Approximate values: calculated results with some random noise added.

Here the valence band lineup (GaAs measured from Ge) for the heterojunction formed by GaAs on (001)-oriented Ge is given by approximate HSE06 hybrid DFT as -1.0 eV.
The approximate PBE0 value of the (0/-1) charge transition level above the VBM for the Mg<sub>In</sub>–Al<sub>In</sub> pair in c-In<sub>2</sub>O<sub>3</sub> is about 1.42 eV.
The complex binding energy (neutral defects, energy released on pairing) that approximate HSE06 hybrid DFT assigns to the Ti<sub>Mo</sub>–Se<sub>S</sub> pair in molybdenite (MoS<sub>2</sub>) (P6<sub>3</sub>/mmc, no. 194) is about -0.3 eV.
For the segregation energy relative to the bulk of the Ga-doped a-Ti<sub>0.33</sub>(Si,Ge)0.67/Si<sub>0.5</sub>Ge<sub>0.5</sub> contact (sample 3, dopant on Ge site 6 of the film, next to 3 Ti, 1 Ge and 2 Si), approximate HSE06+SOC yields about -0.8 eV.
As for Mn migration by the interstitial mechanism in BN (F-43m, zinc-blende, charge 0, unpaired electrons: 1) (remark: If the spin changes on the way, to 3 unpaired electrons, the barrier in r2SCAN could be as low as 1.60 eV; If the spin changes on the way, to 3 unpaired electrons, the barrier in HSE06 could be as low as 1.38 eV), the migration barrier for 3D diffusion with approximate HSE06 hybrid DFT comes out at 1.70 eV.
For the segregation energy relative to bulk silicon of GaP on Si(001) with Te incorporated on Si sites at the interface (1.69×10¹⁴ per cm²), approximate r2SCAN meta-GGA yields -0.26 eV.
In the case of the v<sub>La</sub>–N<sub>O</sub> pair in hexagonal La<sub>2</sub>O<sub>3</sub> (remark: N_O–v_La(+4) may not be converged), the (+4/+2) charge transition level below the CBM from approximate HSE06 hybrid DFT is about 3.55 eV.
The separation work that approximate r2SCAN+rVV10 assigns to P21/m TiS3(001) on F-43m InP(110) is about 0.39 J/m².
As for the AlSb<sub>0.875</sub>As<sub>0.125</sub>/GaSb heterojunction (substrate: GaSb(110)), the valence band lineup (AlAs<sub>0.125</sub>Sb<sub>0.875</sub> measured from GaSb) with approximate HSE06+SOC comes out at -0.34 eV.
Going by approximate HSE06+SOC, the segregation energy relative to the bulk for Ga replacing Ge in layer 3 at an amorphous Ti<sub>0.33</sub>(Si,Ge)0.67 contact to Si<sub>0.5</sub>Ge<sub>0.5</sub> (sample 4, site 4, nearest neighbours: 1 Ti, 1 Ge, 3 Si) should be about -0.9 eV.
For the Mg<sub>Ga</sub>–Cd<sub>Ga</sub> pair in GaP, we find the approximate r2SCAN meta-GGA lowest total energy found for defects 5.45 Å apart minus that of the nearest pair in the -2 charge state to be -0.3 eV.
If you need the complex binding energy ((Sr<sub>Hf</sub>-H<sub>i</sub>)<sup>••</sup> formed from Sr<sub>Hf</sub><sup>•</sup> + H<sub>i</sub><sup>•</sup>, energy released on pairing) for the H<sub>i</sub>–Sr<sub>Hf</sub> pair in ordered Hf<sub>0.5</sub>Zr<sub>0.5</sub>O<sub>2</sub> (Pc, no. 7, an ordered alloy) (remark: the host may rearrange around Sr_Hf–H_i(+2); the host may rearrange around Sr_Hf(+1)), approximate HSE06 hybrid DFT gives 0.5 eV.
The approximate r2SCAN meta-GGA result for the energy of segregation to the interface from within GaAs of Be in place of Ga or In at the interface of In0.5Ga0.5P on GaAs(001) (0.78×10¹⁴ per cm²) is 0.02 eV.
Turning to the Ge/Si(111) heterostructure with an interfacial Ge or Si atom replaced by Pb (1.95×10¹⁴ per cm²), the approximate HSE06 hybrid DFT site energy when replacing a host atom in the third silicon atomic layer, with the main interface site taken as zero amounts to 0.1 eV.
The short answer is that the approximate HSE06 hybrid DFT metastable (+3/+2) charge transition level below the CBM for the v<sub>O</sub>–S<sub>O</sub> pair in monoclinic HfO<sub>2</sub> (remark: a level of S_O–v_O may be missing) is 5.3 eV.
Checked the approximate HSE06+SOC conduction band lineup (GaSb measured from In<sub>0.8125</sub>Al<sub>0.1875</sub>P<sub>0.4375</sub>Sb<sub>0.5625</sub>) for the In<sub>0.8125</sub>Al<sub>0.1875</sub>P<sub>0.4375</sub>Sb<sub>0.5625</sub>/GaSb heterojunction (substrate: GaSb(001)) and got 0.2 eV.
